These calculated values have been blurred a little, so none is exact

{"formula": "monoclinic HfO2", "sg": "P21/c", "case": "complex of a Sc_Hf substitution and Ta in place of one Hf atom", "xc": "approximate HSE06", "binding energy (positive if they attract) (Sc_Hf(-1) + Ta_Hf(+1) → Sc_Hf–Ta_Hf(0)) [eV]": 0.38}
{"formula": "4H-SiC", "case": "extra, interstitial C atom", "xc": "approximate HSE06", "depth of the +2/+1 level below the CBM [eV]": 2.11}
{"formula": "HfZrO4", "sg": "Pc", "case": "La_Hf-Y_Hf pair, an ordered alloy", "xc": "approximate HSE06", "remark": "the host may rearrange around La_Hf–Y_Hf(+1)", "transition level above valence band (+1/0) [eV]": 0.68}
{"formula": "β-Ga2O3", "case": "substitutional calcium on the gallium sublattice next to chlorine replacing an oxygen atom", "xc": "approximate HSE06", "binding energy with the Fermi level at the host's own trapped hole's level [eV]": -0.19}